Surrogate-model predictions

With surrogate r2SCAN, we obtain for interstitial Zn [+2] in Cu2O (cuprite) a rate-limiting migration barrier of 0.32 eV.
Calculations on a single Sc atom replacing Ga as a nearest neighbour of Si on the Ga sublattice in β-Ga2O3 with ML-estimated HSE06 yield a binding energy with the Fermi level at the host's own trapped hole's level of 0.07 eV.
With ML-HSE06, we obtain for rhenium substituting for tungsten next to a Zr_W substitution in 2H-WSe2 (P63/mmc) a reaction energy gain for Re_W(+1) + Zr_W(-2) → Re_W–Zr_W(-1) of 0.87 eV.
Calculations on Mg on Ga's site next to interstitial Ga in zinc-blende GaSb (F-43m) with estimated HSE06 yield a complex binding energy for total charge +2 of 1.07 eV.
With ML-predicted HSE06, we obtain for C_O–V_O pair [0] in BeO (wurtzite) a migration enthalpy of 3.3 eV.
Calculations on Lu on Y's site next to a vacancy of O in bixbyite Y2O3 with ML-HSE06 (remark: shallow levels aren't counted) yield a +1/0 level, VBM-referenced of 4.2 eV.
With ML-HSE06, we obtain for a single Si atom replacing Ga and substitutional Be on the Ga site on neighbouring sites in InGaZnO4 (P2/m) (an ordered alloy) a fixed-charge binding energy (q = 0) of 0.48 eV.
With ML-HSE06, we obtain for substitutional Ba on the Si site immediately neighbouring a vacancy on the N sublattice in beta-Si3N4 (P63/m) (remark: shallow levels aren't counted) a +3/+2 level below the conduction band minimum of 5.46 eV.
Calculations on Cu at an interstitial site paired with Mo at a site normally held by Sn at nearest-neighbour distance in rutile SnO2 with ML-estimated HSE06 (remark: shallow levels aren't counted) yield a +4/+3 level, VBM-referenced of 0.72 eV.
Calculations on a complex of Li occupying one Zr site and N occupying one O site at nearest-neighbour separation in monoclinic ZrO2 (P21/c) with ML-HSE06 yield a fixed-charge binding energy (q = -4) of -0.89 eV.
Calculations on interstitial Cr paired with a F atom at an interstitial site in silicon with ML-predicted HSE06 yield a binding energy with pair and constituents neutral of 1.73 eV.
Calculations on a complex of a selenium atom occupying a phosphorus site and a C_i interstitial in zinc-blende GaP (F-43m) with ML-estimated HSE06 (remark: shallow levels aren't counted) yield a transition level above valence band (+2/+1) of 0.01 eV.
With surrogate HSE06, we obtain for the Fe_Zr-Sc_Hf pair in HfZrO4 (Pc) (an ordered alloy) an association energy for Fe_Zr(+1) + Sc_Hf(0) → Fe_Zr–Sc_Hf(+1) of 0.34 eV.
With ML-predicted HSE06, we obtain for As on O's site next to Mg on Hf's site in baddeleyite-type HfO2 (remark: shallow levels aren't counted) a ε(-1/-2) referenced to the valence band edge of 3.19 eV.
With ML-estimated HSE06, we obtain for a complex of beryllium substituting for strontium and a copper interstitial in antiferrodistortive SrTiO3 a binding energy (positive if they attract) (Be_Sr(0) + Cu_i(+1) → Be_Sr–Cu_i(+1)) of 0.7 eV.
With ML-r2SCAN, we obtain for germanium migration by the interstitial mechanism in Si2N2O (Cmc21) (orthorhombic, charge -2) a long-range migration barrier of 0.98 eV.
With ML-estimated HSE06, we obtain for N migration by the interstitial mechanism in In2O3 (Ia-3) (bixbyite, charge -1) a diffusion barrier of 1.96 eV.
With ML-HSE06, we obtain for the Be_Si-Fe_Si complex in 4H-SiC a E_B (neutral) of 0.83 eV.
Calculations on the first-neighbour pair formed by an interstitial Na atom and substitutional Cl on the O site in bixbyite Sc2O3 with ML-estimated HSE06 yield a binding energy (positive if they attract) (Cl_O(-1) + Na_i(+1) → Cl_O–Na_i(0)) of 0.6 eV.
Calculations on Ca on Ga's site next to interstitial N in wurtzite GaN with ML-estimated HSE06 yield a binding energy for E_F pinned at the valence band's top of 1.87 eV.
Calculations on Sn on interstitial sites with charge 0 in rock-salt MgO with estimated HSE06 yield a migration energy of 0.64 eV.
Calculations on Y at a site normally held by Ge paired with a single Sr atom replacing Ge at nearest-neighbour distance in α-quartz GeO2 (P3121) with estimated HSE06 yield a fixed-charge binding energy for Sr_Ge(-1) + Y_Ge(-1) → Sr_Ge–Y_Ge(-2) of 0.33 eV.
With ML-predicted HSE06, we obtain for substitutional As on the C sublattice paired with a Na interstitial in diamond a complex binding energy for total charge -1 of 1.91 eV.
Calculations on a defect pair of a substitutional calcium impurity at the boron site and the vanadium interstitial in cubic boron monoarsenide (F-43m) with ML-HSE06 yield a binding energy (positive if they attract) (Fermi level at the conduction band's bottom) of 0.58 eV.
With ML-HSE06, we obtain for an In vacancy beside Ti on the In site in ZB InP an energy gain upon Ti_In(+1) + v_In(0) → Ti_In–v_In(+1) of 0.18 eV.
With ML-HSE06, we obtain for Mg substituting for Al beside an In atom occupying an Al site in α-Al2O3 a complex binding energy for total charge 0 of 0.16 eV.
Calculations on Lu on Zr's site next to S on O's site in ZrSiO4 (I41/amd) with ML-HSE06 (remark: shallow levels aren't counted) yield a ε(+1/-1) − E_V of 2.01 eV.
With ML-predicted HSE06, we obtain for Zr substituting for Mo directly beside one O atom in an interstitial position in bulk 2H-MoS2 a stabilization energy of the pair in Zr_Mo(-2) + O_i(0) + h⁺ → Zr_Mo–O_i(-1) of 0.44 eV.
With ML-predicted HSE06, we obtain for Co atom at an interstitial site [+3] in zinc-blende CdTe a diffusion barrier of 0.75 eV.
With ML-predicted r2SCAN, we obtain for interstitially diffusing Mn in the +1 charge state in HfSiO4 (zircon-type) a migration energy of 0.68 eV.
Calculations on the +1 state of interstitial Co atoms in litharge-type SnO with ML-estimated r2SCAN yield an energy barrier for diffusion (excluding formation) of 0.72 eV.
With estimated HSE06, we obtain for an extra Ni atom between lattice sites adjacent to one Al atom in place of a host Zn atom in cubic ZnS (remark: shallow levels aren't counted) a +3/+2 transition level relative to the CBM (downward) of 3.21 eV.